Machine-learning estimates for known or invented materials (not calculations)

CuZn(110) on SrHfO3(001) (orthorhombic perovskite structure); ML-r2SCAN+rVV10; equilibrium interfacial distance d0: 2.07 Å
TiC(110)–CuPd(110) interface; ML-r2SCAN+rVV10; equilibrium interfacial distance d0: 1.76 Å
OsB2(110)–Pt(111) interface; ML-r2SCAN+rVV10; equilibrium interfacial distance d0: 1.84 Å
HfGeO4(112)–Ga(010) interface; ML-r2SCAN+rVV10; equilibrium interfacial distance d0: 1.39 Å
LaScO3(001)–K(110) interface; ML-r2SCAN+rVV10; equilibrium interfacial distance d0: 2.27 Å
HfGeO4(112)–Mo(110) interface; ML-r2SCAN+rVV10; equilibrium interfacial distance d0: 1.48 Å
MgTiO3(10−14)–Mo(110) interface; ML-r2SCAN+rVV10; equilibrium interfacial distance d0: 1.43 Å
K(110) on KCl(001) (rock salt structure); ML-r2SCAN+rVV10; equilibrium interfacial distance d0: 3.43 Å
Y2O3(110)–Cu(111) interface; ML-r2SCAN+rVV10; equilibrium interfacial distance d0: 2.22 Å
YAlO3(010)–Pb(111) interface; ML-r2SCAN+rVV10; equilibrium interfacial distance d0: 1.97 Å
Ti-terminated Ti2AlN(0001)–Cd(0001) interface; ML-r2SCAN+rVV10; equilibrium interfacial distance d0: 2.41 Å
Ir(111) on MoSi2(101) (molybdenum disilicide structure); ML-r2SCAN+rVV10; equilibrium interfacial distance d0: 1.81 Å